Properties predicted by machine learning for known or invented materials (not simulated directly):

ML-r2SCAN run on (010)-oriented Pt5GeSb surface (Cmcm) finished: r²SCAN ΔE_ads(H) = -0.5 eV
ML-RPBE run on Na2AgSn2 (I41/amd), (001) surface finished: adsorption energy of atomic oxygen at the GGA-RPBE level = 0.3 eV
ML-RPBE run on (001)-oriented SmTlSi surface (Cmcm) finished: adsorption energy of atomic nitrogen at the GGA-RPBE level = -0.1 eV
ML-RPBE run on (0001)-oriented neptunium sesquicarbide surface (P63/mmc) finished: adsorption energy of atomic hydrogen at the GGA-RPBE level = -0.5 eV
ML-RPBE run on (001)-oriented tantalum pentoxide surface (C2/c) finished: adsorption energy of atomic hydrogen at the GGA-RPBE level = 0.9 eV
an ML model of the study of adsorption in HSE06 (starting from r²SCAN's structures) run on (102)-oriented SiPd5 surface (P4/mmm) finished: E_ads of CO (HSE06) = -1.8 eV
ML-r2SCAN run on (011)-oriented Mo5Al22 surface (Fdd2) finished: r²SCAN ΔE_ads(S) = -2.3 eV
ML-BEEF-vdW, on RPBE's structures run on (130)-oriented CuCr2La2 surface (Cmcm) finished: E_ads(H) from BEEF-vdW = -0.7 eV
ML-RPBE run on Ir4PTi4 (P-4c2), (104) surface finished: CH3 adsorption energy (RPBE) = 0.3 eV
an ML model of the study of adsorption in HSE06+D4 (starting from r²SCAN's structures) run on (001)-oriented Sr7Mg7TaFe3Ni19 surface (Pm) finished: E_ads(H) from HSE06+D4 = -0.8 eV
ML-RPBE run on La2O3 (P63mc), (11-20) surface finished: OH adsorption energy (RPBE) = 0.6 eV
an ML model of the study of adsorption in HSE06 (starting from r²SCAN's structures) run on (101)-oriented Ga2Ti2Cu3 surface (C2/m) finished: E_ads(S) from HSE06 = -2.6 eV